Output of a DFT surrogate for possibly hypothetical materials (not simulated directly)

ML-HSE run on AcS₄Ta in C2/c, No. 15 finished: refractive index = 2.37
ML-HSE run on Na2Zr(NH2)6 in R-3c finished: refractive index = 1.69
ML-r²SCAN and r²SCAN+rVV10 run on S₃Se₉Si₄Sn₂ in F222, No. 22 finished: refractive index = 2.36
ML-HSE run on BrCl₁₁In₂SrTl₄ in P1̄, No. 2 finished: refractive index = 1.86
ML-HSE run on Zn3Fe2Ni3Sb2O14 in Cm finished: refractive index = 2.07
ML-HSE06, of the electrons alone, at long wavelengths run on AlCr₂GaO₆ in P2₁/c, No. 14 finished: refractive index = 2.07
ML-r²SCAN+U and HSE06 run on Zn2N2O7 in I-4m2 finished: refractive index = 1.623
ML-r²SCANh, of the electrons alone, at long wavelengths run on Ca₃S₆W in P2₁/c, No. 14 finished: refractive index = 2.76
ML-HSE06, of the electrons alone, at long wavelengths run on O₃PtSr in P6₃mc, No. 186 finished: refractive index = 2.08
ML-HSE run on CoF₃Rb in Pm3̄m, No. 221 finished: refractive index = 1.539
ML-r²SCAN+rVV10 and PBEsol+U run on BBe₂CuSe₄ in I4̄2m, No. 121 finished: refractive index = 2.76
ML-r²SCAN and r²SCAN+rVV10 run on As₂Ca₃ in P3̄m1, No. 164 finished: refractive index = 2.64